Output of a DFT surrogate for known or invented materials.

Calculations on Rh8Bi9Sc3Ca6 in P4mm, tetragonal with ML-DFT-r2SCAN yield a permittivity at 633 nm (ε1) of 0.5.